Estimated by a model fitted to DFT

Within surrogate r²SCAN+rVV10, WN (10-10) [P-6m2] covered by WC (11-20) [P-6m2] is found to have a work of separation of 3.45 J/m².
Within surrogate r²SCAN+rVV10, Fm-3m BaS(100) on R-3m B6P(10-11) is found to have a work of separation of 0.99 J/m².
CsPbF$_{3}$ (100) [Pm-3m] covered by AgI (110) [F-43m] was studied in surrogate r²SCAN+rVV10, where its work of separation equals 0.27 J/m².
PrScO$_{3}$ (101) [Pnma] covered by Ag (100) [Fm-3m] was studied in surrogate r²SCAN+rVV10 (remark: this method failed a lab check: work of separation), where its work of separation equals 0.98 J/m².